Estimated by a model fitted to DFT

ML-r2SCAN+rVV10 predicts that Pb(001) on TiSi(210) (FeB structure) (remark: this method has passed no lab check, and failed one on pairs that react) has a reversible work per unit area to separate the interface into two free surfaces of 1.13 J/m².
ML-r2SCAN+rVV10 gives P6222 TaGe2(10-11) on Pm-3m TbMg(111) a work per unit area to separate the interface into two free surfaces of 2.79 J/m².
ML-r2SCAN+rVV10 predicts that ZnF2 (110) covered by ZrPtGe (001) (remark: this method failed a lab check: work of separation) has a work per unit area to separate the interface into two free surfaces of 1.37 J/m².
ML-r2SCAN+rVV10 predicts that MgPdF6 (01-12) covered by K2Se (111) has a work per unit area to separate the interface into two free surfaces of 1.02 J/m².